Surrogate-model predictions

With ML-HSE06, we obtain for a pair made of substitutional S on the O site and a H interstitial defect in ferroelectric orthorhombic HfO$_2$ (remark: shallow levels aren't counted) a charge-state transition level (5+/3+) referenced to the VBM of 1.25 eV.